# ML estimates for materials that may not exist

| formula | theory | remark | interface separation energy [J m-2] |
|---|---|---|---|
| TiAl3(112) (I4/mmm)/Nb3S4(10-10) (P63/m) interface | ML-r2SCAN+rVV10 | this method failed a lab check | 1.8 |
| Hf(0001) (P63/mmc)/K2SiF6(111) (Fm-3m) interface | ML-r2SCAN+rVV10 | this method failed a lab check | 0.3 |
| Th3N4(0001) (R-3m)/NbGa3(001) (I4/mmm) interface | ML-r2SCAN+rVV10 | this method failed a lab check | 1.8 |
| V2GaC(0001) (P63/mmc)/Th2N2Te(103) (I4/mmm) interface | ML-r2SCAN+rVV10 | this method failed a lab check | 2.4 |
| ZnS(110) (F-43m)/Ag2GeO3(010) (P212121) interface | ML-r2SCAN+rVV10 | this method failed a lab check | 1.1 |
| RbLuO2(0001) (R-3m)/Al2O3(0001) (R-3c) interface | ML-r2SCAN+rVV10 | this method failed a lab check | 0.9 |
| Fm-3m Mg2Si(111) on P6/mmm TiB2(0001), fit 4 | ML-r2SCAN+rVV10 | this method failed a lab check | 2.7 |
| P21/c Ag2SiS3(10-1) on P63mc ZnS(10-10) [4H polytype] | ML-r2SCAN+rVV10 | this method failed a lab check | 0.6 |
| Co2MnGa(100) (Fm-3m)/TiO2(101) (P42/mnm) interface | ML-r2SCAN+rVV10 | this method failed a lab check | 2.5 |
| P-4m2 InGaP2(100) [zincblende (110)] on Cm InGa3N4(010) [wurtzite (11-20)] | ML-r2SCAN+rVV10 | this method failed a lab check | 1.4 |
| BeO(0001)A (P63mc)/RbBr(110) (Fm-3m) interface | ML-r2SCAN+rVV10 | this method failed a lab check | 0.6 |
| Fm-3m YSe(100) on Fm-3m La(110), fit 3 | ML-r2SCAN+rVV10 | this method failed a lab check | 1.2 |
| P42/ncm AuI(001) on Fm-3m K2PdCl6(100) | ML-r2SCAN+rVV10 | this method failed a lab check | 0.2 |
| NiMnSb(111) (F-43m)/GeO2(101) (P42/mnm) interface | ML-r2SCAN+rVV10 | this method failed a lab check | 1.9 |
| SrSn2As2(0001) (R-3m)/LaCuO2(11-20) (R-3m) interface, fit 3 | ML-r2SCAN+rVV10 | this method failed a lab check | 0.5 |
| ZrC(100) (Fm-3m)/InNbO4(110) (P2/c) interface | ML-r2SCAN+rVV10 | this method failed a lab check | 1.4 |
| Bi2MgO6(101) (P42/mnm)/La3TaO7(100) (Cmcm) interface | ML-r2SCAN+rVV10 | this method failed a lab check | 1.7 |
| MgO(100) (Fm-3m)/Ca2SiO4(100) (Pnma) interface | ML-r2SCAN+rVV10 | this method failed a lab check | 0.8 |
| Pnma Co2Si(100) on I4/mmm SrO2(001) | ML-r2SCAN+rVV10 | this method failed a lab check | 3.8 |
| GeS(001) (Pnma)/BaTiO3(100) (P4mm) interface | ML-r2SCAN+rVV10 | this method failed a lab check | 0.6 |
| Sb2Se3(100) (Pnma)/AgAlTe2(101) (I-42d) interface | ML-r2SCAN+rVV10 | this method failed a lab check | 0.3 |
| Fd-3m TiW(100) [bcc (100)] on Fd-3m LiGa(111) | ML-r2SCAN+rVV10 | this method failed a lab check | 2.5 |
| CoB(210) (Pnma)/NaLuS2(10-14) (R-3m) interface | ML-r2SCAN+rVV10 | this method failed a lab check | 1.1 |
| Mo(110) (Im-3m)/NbAs2(10-1) (C2/m) interface, fit 3 | ML-r2SCAN+rVV10 | this method failed a lab check | 3.1 |